Estimates, from a fitted model

# ML-estimated volume per atom V₀ [Å³]; ML-estimated characteristic Debye temperature [kelvin]; ML-estimated thermal conductivity κ [W/(m K)]
TiB2C2: 8.23, 1015, 61
Ni5Si3 [I4/mcm, no. 140]: 11.26, 460, 21
Fe6NaS4Cl6O8: 18.46, 273, 2.4
KNi13: 12.16, 412, 56
As2Se2O9: 13.44, 347, 4.2
Tb2Hf1.94Zr0.06O7: 13.15, 465, 1.7
Te0.05As0.95S: 25.3, 176, 1.2
W2KO3: 13.23, 384, 14
beryllium tungstate: 10.04, 508, 7.8
K3BI6O18: 16.16, 224, 0.8
Sc2Na3Cs3F12: 17.05, 291, 1.2
Eu0.97Ba0.03O: 17.22, 342, 2.3
Ti2Zr3O: 17.62, 335, 18
O5Ir6B2: 10.83, 345, 33
Tl10Os3SO10: 21.5, 137, 1.0
In1.2384Ti0.4816As0.26S3: 21.8, 260, 0.9